Surrogate-model predictions

beta-Ga2O3 (C2/m), Mg on the Ga sublattice paired with the Cu interstitial at nearest-neighbour distance | estimated HSE06 (remark: shallow levels aren't counted) | E_C − ε(+1/0) 1.8 eV
CdTe, +1 state of interstitial Ti atoms, zinc-blende | ML-r2SCAN | hopping barrier for long-range diffusion 1.07 eV
monoclinic HfO2 (P21/c), N occupying one O site directly beside Be substituting for Hf | ML-estimated HSE06 | charge-conserving binding energy for Be_Hf(-1) + N_O(+2) → Be_Hf–N_O(+1) 3.74 eV
zinc-blende AlAs, Sb interstitial with charge -1 | ML-estimated r2SCAN | diffusion barrier 0.96 eV